crystal  space group  method  remark  result
Ba₁₂Hf₆Zr₅TiO₃₆  Pmmm, no. 47  ML-r²SCAN  -  C12 89 GPa
AlGaN₂(101̄0) contacted by Ru₂P  -  ML-r2SCAN with HSE06 band edges  this method failed a lab check  p-type Schottky barrier height 2.4 eV
Bi₄MnSe₇  P2, no. 3  ML-r2SCAN+rVV10  -  isochoric specific heat capacity (298 K) 0.20 J/g·K
BaCaTi₂N₄  P4mm, no. 99  ML-r²SCAN  -  C66 117 GPa